At the ML-r2SCAN+rVV10 level, Au(001) on CeO2(110) (fluorite structure) (remark: this method failed a lab check) shows a reversible work per unit area to separate the interface into two free surfaces of 0.89 J/m². At the ML-r2SCAN+rVV10 level, I4/mcm TiSb2(112) on Pm-3m RbAu(110) (remark: this method failed a lab check) shows a work per unit area to separate the interface into two free surfaces of 0.91 J/m². According to ML-r2SCAN, In12Ir2SrY [F-43m] has a shear elastic modulus of 27.5 GPa. According to ML-r2SCAN, a (01-12)-oriented surface of Co2Fe4O9 [P-3c1] has a surface energy of 1.33 J/m². At the ML-DD-r2SCANH with spin-orbit coupling level, AgO2PY2 [C2/m] shows a predicted energy gap of 1.34 eV. At the ML-r2SCAN level, Ca2N3Ta [P-1] shows an effective mass of holes of 2.26 m0. According to ML-r2SCAN with HSE06 band edges, the S self-interstitial (S_i) in CaTiS3 (calcium titanium sulfide) [I41/a] (remark: further charges may be stable) has a (0/+1) thermodynamic transition level above the valence band edge of 0.51 eV. According to ML-r2SCAN with hybrid band edges, amorphous Sc0.7Y0.3O1.5 on GaAs (remark: a learned potential made the glass; this method failed a lab check) has a conduction-edge offset (Sc0.7Y0.3O1.5 relative to GaAs) of 1.97 eV. According to ML-r2SCAN+rVV10, F6GaNa2Ta [P63mc] has an effective mass of holes of 4.5 m0. According to ML-r2SCAN+U, LuBO3 (lutetium borate) [P31] (remark: without LO-TO splitting) has a highest-frequency Γ mode without LO–TO splitting of 1225 cm-1. According to ML-r2SCAN, InSn4V [P4/mcc] has a plasma frequency of 3.38 eV. According to ML-HSE06+SOC, the interface of InxAl1−xAs (x = 0.5625) with InxAl1−xAs (x = 0.6875) (substrate: InP(001)) (remark: this method failed a lab check) has a barrier height for holes going from In0.5625Al0.4375As to In0.6875Al0.3125As of -0.12 eV.